Surrogate-model predictions

| compound | functional | remark | work of separation W_sep [J m⁻²] |
|---|---|---|---|
| Pmc21 ScAlN2(010) [wurtzite (10-10)] on Pm-3m KMgF3(110) | ML-estimated r2SCAN+rVV10 | - | 1.11 |
| Ti2AlN(0001) (P63/mmc) on NiSi3P4(100) (I-42m) | ML-estimated r2SCAN+rVV10 | this method failed a lab check: work of separation | 3.57 |
| TbAs(100) (Fm-3m) on BaNb4O6(001) (P4/mmm) | ML-estimated r2SCAN+rVV10 | - | 1.8 |
| Pm-3n Mo3Si(110) on F-43m GaSb(110) | ML-estimated r2SCAN+rVV10 | this method failed a lab check: work of separation | 3.23 |